Formula & Symmetry & Theory & Result \\
\hline
Ag1 In2 Pt1 & P4/mmm & ML-r2SCAN meta-GGA & interband ε2 (2 eV) 16.8 \\
YAc2In3Se6 & C2/m & ML-HSE06 hybrid DFT & estimated band gap with spin-orbit coupling 1.44 eV \\
Cr3 V1 Zr2 & Amm2 & ML-r2SCAN meta-GGA & elastic constant (C12) 55 GPa \\
Sr2MnPd3Mg4 & P-4m2 & ML-r2SCAN meta-GGA & density 4.68 g/cm³ \\
O12 Pd1 Y6 & P$\bar{6}$2m & ML-r2SCAN meta-GGA & elastic constant (C12) 123 GPa \\
UC10O2Br2H10Cl4 & P-1, triclinic & ML-r2SCAN+rVV10 shifted to the HSE06 gap & onset of direct absorption at 10 per μm 4.59 eV \\
Ba2 Co1 Ga2 & R$\bar{3}$m & ML-r2SCAN+rVV10 & cohesive energy with spin-orbit coupling 3.32 eV/atom \\
Fd-3m Si(100) on R-3m YOF(0001) & - & ML-r2SCAN+rVV10 with HSE06 band edges & conduction offset (film less substrate) -1.92 eV \\